A fitted model's guesses for known or invented materials (not simulated directly)

| compound | space group | functional | remark | estimated bandgap [eV] |
|---|---|---|---|---|
| Ba2 N3 Sb1 | Ama2 | ML-HSEsol | - | 2.49 |
| Dy2 Ge1 Na2 O6 | Amm2 | ML-HSE06 hybrid DFT | 4f levels left out | 4.86 |
| As3 Ge3 O14 Pb1 | P-3m1 | ML-HSE06 hybrid DFT | - | 3.12 |
| Ba9 Cu3 Ge4 Mg2 O31 Y6 | Pnma | ML-HSE06 hybrid DFT | - | 3.56 |
| lithium magnesium chromium sulfide LiMgCr4S8 | F-43m | ML-HSE06 hybrid DFT | - | 0.00 |
| Gd2AlFeH4O4 | Pnnm | ML-HSE06 hybrid DFT | - | 2.76 |
| copper indium gallium sulfide Cu2InGaS4 | I-4 | ML-HSE06 hybrid DFT | - | 1.67 |
| Hg1 Mg1 Sc4 Se10 Sr2 | C2 | ML-HSE06 hybrid DFT | - | 1.90 |
| C14H12Cl2Mo2O | P-1 | ML-HSE06 hybrid DFT | - | 2.98 |
| Bi1 Ni1 O32 Se8 Ti6 | I-4 | ML-HSE06 hybrid DFT | - | 1.81 |
| Nb3 O28 Si3 Th1 V5 | P1 | ML-HSE06 hybrid DFT | - | 3.90 |
| sodium mercury zinc chloride Na2HgZnCl6 | I4/mmm | ML-HSE06 hybrid DFT | - | 2.89 |
| AcPuAlBrN3 | C2/c | ML-HSE06 hybrid DFT | - | 1.72 |
| barium yttrium aluminum telluride Ba2YAlTe5 | Cmc21 | ML-GW (G₀W₀@HSE06) | - | 2.25 |
| Al1 Mg1 Sb1 Te1 | P-1 | ML-HSE06 hybrid DFT | - | 2.20 |
| Al2SbAs | P-4m2 | ML-G0W0 with spin-orbit coupling | - | 1.42 |
| potassium vanadium sulfide KV5S8 | Cm | ML-HSE06 hybrid DFT | - | 1.13 |
| potassium lithium neptunium sulfide K2Li2NpS4 | Cmmm | ML-HSE06 hybrid DFT | - | 2.54 |
| Ca4 Cd1 Ni1 S7 Zn1 | R3m | ML-HSE06 hybrid DFT | - | 2.43 |
| Al5 Mg1 O15 Sc3 Ti1 | C2/m | an ML model of an optimally tuned hybrid with spin-orbit coupling | - | 5.96 |
| ZrPaTa4S | P4/mmm | ML-HSE06 hybrid DFT | - | 0.00 |
| C2 N4 O1 Y2 | C2/c | ML-HSE06 hybrid DFT | - | 4.57 |
| H1 In1 O2 | Pnnm | ML-HSE06 hybrid DFT | - | 3.75 |
| C2 Mg3 O30 Sc23 | P-1 | ML-HSE06 hybrid DFT | - | 0.00 |